Predictions of a model fitted to DFT for possibly hypothetical materials

[an ML model of a dielectric-dependent hybrid+SOC] β-AlGaO₃–β-Ga₂O₃ heterointerface, strained to β-Al₀.₂₅Ga₁.₇₅O₃ (001) (remark: this method failed a lab check): ΔEv (β-AlGaO₃ relative to β-Ga₂O₃) = -0.1 eV
[an ML model of a dielectric-dependent hybrid+SOC] PbHf₀.₇₅Ti₀.₂₅O₃–LaAl₀.₅Sc₀.₅O₃ heterointerface, strained to BiScO₃ (001) (remark: this method failed a lab check): ΔEv (PbHf₀.₇₅Ti₀.₂₅O₃ relative to LaAl₀.₅Sc₀.₅O₃) = 0.9 eV
[an ML model of a dielectric-dependent hybrid+SOC] PbZr₀.₅Hf₀.₅O₃–SrSnO₃ heterointerface, strained to SrTiO₃ (001) (remark: this method failed a lab check): ΔEv (PbZr₀.₅Hf₀.₅O₃ relative to SrSnO₃) = 1.6 eV
[an ML model of a dielectric-dependent hybrid+SOC] β-(In₀.₂₅Ga₀.₇₅)₂O₃–β-Al₁.₂₅In₀.₂₅Ga₀.₅O₃ heterointerface, strained to β-AlGaO₃ (2̄01) (remark: this method failed a lab check): ΔEv (β-In₀.₅Ga₁.₅O₃ relative to β-Al₁.₂₅In₀.₂₅Ga₀.₅O₃) = 0.5 eV
[an ML model of a dielectric-dependent hybrid+SOC] Ca₀.₅Pb₀.₅TiO₃–CaZrO₃ heterointerface, strained to SrTiO₃ (001) (remark: this method failed a lab check): ΔEv (Ca₀.₅Pb₀.₅TiO₃ relative to CaZrO₃) = 1.7 eV
[an ML model of a dielectric-dependent hybrid+SOC] KNbO₃–Sr₀.₅Pb₀.₅TiO₃ heterointerface, strained to PbSnO₃ (001) (remark: this method failed a lab check): ΔEv (KNbO₃ relative to Sr₀.₅Pb₀.₅TiO₃) = -0.6 eV
[an ML model of a dielectric-dependent hybrid+SOC] KTaO₃–SrZrO₃ heterointerface, strained to KNbO₃ (001) (remark: this method failed a lab check): ΔEv (KTaO₃ relative to SrZrO₃) = 0.2 eV
[an ML model of a dielectric-dependent hybrid+SOC] β-Al₀.₂₅In₀.₅Ga₁.₂₅O₃–β-ScIn₀.₅Y₀.₅O₃ heterointerface, strained to β-Ga₂O₃ (001) (remark: this method failed a lab check): ΔEv (β-Al₀.₂₅In₀.₅Ga₁.₂₅O₃ relative to β-ScIn₀.₅Y₀.₅O₃) = 0.2 eV
[an ML model of a dielectric-dependent hybrid+SOC] PbTiO₃–LaScO₃ heterointerface, strained to Ba₀.₅Pb₀.₅TiO₃ (001) (remark: this method failed a lab check): ΔEv (PbTiO₃ relative to LaScO₃) = 1.0 eV
[an ML model of a dielectric-dependent hybrid+SOC] PbHfO₃–Na₀.₅Ag₀.₅NbO₃ heterointerface, strained to CaZr₀.₅Ge₀.₅O₃ (001) (remark: this method failed a lab check): ΔEv (PbHfO₃ relative to Na₀.₅Ag₀.₅NbO₃) = 0.1 eV
[an ML model of a dielectric-dependent hybrid+SOC] PbTiO3/YScO3 on SrZr0.75Sn0.25O3(001) (remark: this method failed a lab check): ΔEv (PbTiO₃ relative to YScO₃) = 1.0 eV
[an ML model of a dielectric-dependent hybrid+SOC] NaSbO₃–Ba₀.₅Pb₀.₅Zr₀.₇₅Ti₀.₂₅O₃ heterointerface, strained to Ba₀.₅Pb₀.₅TiO₃ (001) (remark: this method failed a lab check): ΔEv (NaSbO₃ relative to Ba₀.₅Pb₀.₅Zr₀.₇₅Ti₀.₂₅O₃) = -1.4 eV
[an ML model of a dielectric-dependent hybrid+SOC] Ba₀.₅Pb₀.₅ZrO₃–La₀.₅Bi₀.₅YO₃ heterointerface, strained to BaHf₀.₂₅Sn₀.₇₅O₃ (001) (remark: this method failed a lab check): ΔEv (Ba₀.₅Pb₀.₅ZrO₃ relative to La₀.₅Bi₀.₅YO₃) = -0.4 eV
[an ML model of a dielectric-dependent hybrid+SOC] PbTiO₃–K₀.₅Ag₀.₅Ta₀.₇₅Sb₀.₂₅O₃ heterointerface, strained to LSAT (001) (remark: this method failed a lab check): ΔEv (PbTiO₃ relative to K₀.₅Ag₀.₅Ta₀.₇₅Sb₀.₂₅O₃) = 1.1 eV
[an ML model of a dielectric-dependent hybrid+SOC] KTa₀.₂₅Sb₀.₇₅O₃–NaNbO₃ heterointerface, strained to BaTiO₃ (001) (remark: this method failed a lab check): ΔEv (KTa₀.₂₅Sb₀.₇₅O₃ relative to NaNbO₃) = -0.5 eV
[an ML model of a dielectric-dependent hybrid+SOC] La0.5Y0.5Al0.25Sc0.75O3/Ca0.5Pb0.5SnO3 on NdGaO3(001) (remark: this method failed a lab check): ΔEv (La₀.₅Y₀.₅Al₀.₂₅Sc₀.₇₅O₃ relative to Ca₀.₅Pb₀.₅SnO₃) = -0.8 eV